Approximate values: calculated results with some random noise added.

For diffusion of the Mn_Mo-V_Mo complex in molybdenum (Mo), we find the approximate r2SCAN Eb(sol–vac) (attraction positive) to be 0.1 eV.
We consider diffusion of the Zn_Nb-V_Nb complex in columbium (Nb), for which the approximate r2SCAN Eb(sol–vac) (attraction positive) is 0.4 eV.
The approximate r2SCAN functional places the Eb(sol–vac) (attraction positive) for diffusion of the In_Al-V_Al complex in aluminium (Al) at 0.30 eV.
The approximate r2SCAN data give the Eb(sol–vac) (attraction positive) for diffusion of the Pt_Ti-V_Ti complex in hcp titanium as about 0.1 eV.
For In migration by the vacancy mechanism in Ir (Fm-3m, fcc, on Ir's site, paired with a vacancy of Ir), the approximate r2SCAN Eb(sol–vac) (attraction positive) is about 0.31 eV.
The approximate r2SCAN number for the Eb(sol–vac) (attraction positive) of diffusion of the Sn_Al-V_Al complex in aluminium (Al) is about 0.4 eV.
Modelling diffusion of the Mg_Ag-V_Ag complex in metallic silver (Ag) with approximate r2SCAN, one finds that the Eb(sol–vac) (attraction positive) is -0.01 eV.
According to approximate r2SCAN, the Eb(sol–vac) (attraction positive) for diffusion of the Zn_Ta-V_Ta complex in bcc elemental tantalum equals about 0.42 eV.
This section concerns Cu migration by the vacancy mechanism in Al (Fm-3m, fcc, on Al's site, paired with a vacancy of Al), whose Eb(sol–vac) (attraction positive) in approximate r2SCAN is about 0.05 eV.
For reference, the approximate r2SCAN Eb(sol–vac) (attraction positive) for diffusion of the Co_Ti-V_Ti complex in hcp titanium (remark: The search reached its limit of time before it had tried every likely hop, so a lower path is likelier than usual) is about 0.26 eV.
For diffusion of the Mo_Rh-V_Rh complex in metallic rhodium (Rh), the approximate r2SCAN Eb(sol–vac) (attraction positive) is about 0.0 eV.
For diffusion of the Au_Cu-V_Cu complex in copper (Cu), the Eb(sol–vac) (attraction positive) expected from approximate r2SCAN is 0.24 eV.
Approximate r2SCAN predicts the Eb(sol–vac) (attraction positive) for diffusion of the Si_Nb-V_Nb complex in columbium (Nb) to be about 0.5 eV.
For diffusion of the Re_Ru-V_Ru complex in elemental ruthenium (Ru), the approximate r2SCAN Eb(sol–vac) (attraction positive) is about 0.06 eV.
